Within ML-r²SCAN, the (011) surface of Ca2TiO4 (space group P21/c) is found to have a surface energy of 0.97 J/m^2. Within ML-r2SCAN+rVV10, the (001) Ag$_3$VTe$_4$ surface (space group P$\bar{4}$2m, no. 111) is found to have a surface energy of 0.33 J/m^2. Within ML-r²SCAN, the (100) NdPt$_2$FeTe surface (space group P4/nmm, no. 129) is found to have a surface energy of 0.85 J/m^2. the (130) LiCr(TeO$_3$)$_2$ surface (space group Cc, no. 9) was studied in ML-r2SCAN+U, where its surface energy equals 0.75 J/m^2. The (100) surface of HgAuTeF (space group P21/m) was studied in ML-r²SCAN, where its surface energy equals 0.13 J/m^2. Within ML-r²SCAN, the (40-1) surface of FeAu6 (space group C2/m) is found to have a surface energy of 0.98 J/m^2. Within ML-r²SCAN, the (010) surface of Mg8In5Sn (space group Cm) is found to have a surface energy of 0.58 J/m^2. Within ML-r2SCAN+D4, the (10-14) surface of GaSiTe3 (space group R-3) is found to have a surface energy of 0.21 J/m^2. Within ML-r2SCAN+rVV10, the (110) Ca$_4$SnS$_5$ surface (space group I4, no. 79) is found to have a surface energy of 0.62 J/m^2. Within ML-r²SCAN, the (110) Ag$_3$Ga$_2$(PO$_4$)$_3$ surface (space group C2/c, no. 15) is found to have a surface energy of 0.69 J/m^2. Within ML-r²SCAN, the (001) CoNi$_2$Sn$_9$Pt$_6$ surface (space group C2, no. 5) is found to have a surface energy of 1.09 J/m^2. Within ML-r²SCAN, the (10$\bar{1}$) TiNbO$_3$N surface (space group P2$_1$, no. 4) is found to have a surface energy of 1.28 J/m^2. Within ML-r2SCAN+rVV10, the (103) Fr$_2$Cs$_2$Be$_4$Rh$_3$W$_3$O$_{20}$ surface (space group P4/mmm, no. 123) is found to have a surface energy of 1.08 J/m^2. the (130) Cs$_2$AsTe$_2$ surface (space group C2/m, no. 12) was studied in ML-r²SCAN, where its surface energy equals 0.15 J/m^2. Within ML-r²SCAN, the (100) Mg$_4$Zn$_6$PtAs$_6$ surface (space group Im$\bar{3}$m, no. 229) is found to have a surface energy of 0.56 J/m^2. the (110) ordered Zn$_{0.5}$Cd$_{0.5}$Se$_6$O$_{12}$ surface (space group P$\bar{1}$, no. 2) was studied in ML-r²SCAN, where its surface energy equals 0.24 J/m^2.